Estimated by a model fitted to DFT

Formula, Space group, Case, Method, Result
rutile tin dioxide, -, P-Sc pair (PO–ScSn), ML-predicted HSE, E_bind (isolated defects minus complex) for P_O^{+1} + Sc_Sn^{-1} → (P_O-Sc_Sn)^{0} 0.85 eV
baddeleyite-type hafnia, -, Mn-Sr pair (MnHf–SrHf), estimated HSE, E_bind (isolated defects minus complex) for neutral pair from neutral constituents 1.06 eV
c-silicon, -, Al-Mn pair (Al_Si–Mn_i), ML-HSE, E_bind (isolated defects minus complex) for Al_Si^{-1} + Mn_i^{+1} → (Al_Si-Mn_i)^{0} 0.73 eV
wurtzite gallium nitride, -, Hf-Li pair (Hf_Ga–Li_i), ML-predicted HSE, E_bind (isolated defects minus complex) for Hf_Ga^{+1} + Li_i^{+1} → (Hf_Ga-Li_i)^{+2} -0.39 eV
w-aluminum nitride, -, Ga-vacancy pair (GaN–VAl), ML-HSE, E_bind (isolated defects minus complex) for Ga_N^{+3} + V_Al^{+1} → (Ga_N-V_Al)^{+4} 7.05 eV
alpha-quartz germania, -, Al-Mg pair (AlGe–MgGe), ML-estimated HSE, E_bind (isolated defects minus complex) for Al_Ge^{-1} + Mg_Ge^{0} → (Al_Ge-Mg_Ge)^{-1} 0.77 eV
alpha-quartz silica, -, Ag-S pair (AgSi–SO), ML-estimated HSE, E_bind (isolated defects minus complex) for Ag_Si^{-3} + S_O^{0} → (Ag_Si-S_O)^{-3} 1.09 eV
carbon, Fd-3m, O-Se pair (OC–SeC), ML-HSE, E_bind (isolated defects minus complex) for EF = Ev + Eg/2 4.53 eV
zinc-blende gallium phosphide, -, Ag-Co pair (Ag_Ga–Co_i), ML-HSE, E_bind (isolated defects minus complex) for Ag_Ga^{-1} + Co_i^{+1} → (Ag_Ga-Co_i)^{0} 0.78 eV
ordered Hf0.5Zr0.5O2, Pc, "C-Li pair (C_Hf–Li_i), compositionally ordered alloy", ML-HSE, E_bind (isolated defects minus complex) for C_Hf^{-4} + Li_i^{-1} → (C_Hf-Li_i)^{-5} 2.44 eV
IGZO, P2/m, "Nb-vacancy pair (NbZn–VZn), compositionally ordered alloy", surrogate HSE, E_bind (isolated defects minus complex) for neutral pair from neutral constituents 5.24 eV
cubic gallium arsenide, -, Na-Si pair (NaGa–SiGa), ML-predicted HSE, E_bind (isolated defects minus complex) for Na_Ga^{-1} + Si_Ga^{+1} → (Na_Ga-Si_Ga)^{0} 0.52 eV
4H-silicon carbide, P63mc, Cl-Mn pair (Cl_C–Mn_i), ML-estimated HSE, E_bind (isolated defects minus complex) for neutral pair from neutral constituents 1.48 eV
alpha-Al2O3, R-3c, F on O's site next to Na on Al's site, estimated HSE, E_bind (isolated defects minus complex) for F_O^{+1} + Na_Al^{0} → (F_O-Na_Al)^{+1} 0.96 eV
zinc-blende ZnSe, F-43m, Ti-Ti pair (TiZn–TiZn), ML-predicted HSE, E_bind (isolated defects minus complex) for Ti_Zn^{+2} + Ti_Zn^{+2} → (Ti_Zn-Ti_Zn)^{+4} -1.38 eV
ZrSiO4, I41/amd, C on Zr's site next to F on O's site, ML-predicted HSE, E_bind (isolated defects minus complex) for C_Zr^{-4} + F_O^{-1} → (C_Zr-F_O)^{-5} 2.08 eV
monoclinic zirconium dioxide, P21/c, Ga-I pair (GaZr–IO), ML-estimated HSE, E_bind (isolated defects minus complex) for Ga_Zr^{-1} + I_O^{-1} → (Ga_Zr-I_O)^{-2} 1.39 eV
molybdenite (molybdenum disulphide), P63/mmc, Al-Al pair (AlMo–AlMo), ML-HSE, "E_bind (isolated defects minus complex) for n-type limit, EF = Ec -1.9 eV"
rutile TiO2, P42/mnm, "interstitial Fe next to interstitial vanadium (V, which isn't a vacancy)", surrogate HSE, E_bind (isolated defects minus complex) for Fe_i^{+1} + vanadium_i^{+2} → (Fe_i-vanadium_i)^{+3} 0.22 eV
hexagonal boron nitride, -, Nb-Ti pair (NbB–TiB), surrogate HSE, E_bind (isolated defects minus complex) for Nb_B^{0} + Ti_B^{-1} → (Nb_B-Ti_B)^{-1} 1.43 eV
HfSiO4, I41/amd, Sn on Si's site next to a vacancy of Hf, ML-estimated HSE, E_bind (isolated defects minus complex) for neutral pair from neutral constituents 1.1 eV
2H-WS2, P63/mmc, Ba on W's site next to interstitial O, ML-HSE, E_bind (isolated defects minus complex) for Ba_W^{-2} + O_i^{0} → (Ba_W-O_i)^{-2} 0.64 eV
diamond-cubic germanium, -, N-N pair (N_Ge–N_i), surrogate HSE, E_bind (isolated defects minus complex) for EF = Ev + Eg/2 2.08 eV
hexagonal lanthana, -, C-Li pair (C_O–Li_i), ML-predicted HSE, E_bind (isolated defects minus complex) for neutral pair from neutral constituents 2.42 eV